Surrogate-model predictions

With ML-HSE06, we obtain for Be on the Al sublattice immediately neighbouring a single Sc atom replacing Al in θ-Al2O3 (remark: shallow levels aren't counted) a 0/-1 level relative to the VBM of 1.11 eV.

Calculations on Mo on Hf's site next to a vacancy of Hf in m-HfO2 with surrogate HSE06 (remark: shallow levels aren't counted) yield a transition level for -3/-4 relative to the VBM of 4.36 eV.

With ML-HSE06, we obtain for In occupying one Si site and Au on the C sublattice on neighbouring sites in 4H-SiC [P63mc] (remark: shallow levels aren't counted) a thermodynamic charge transition level (+1/0) from the valence band of 0.65 eV.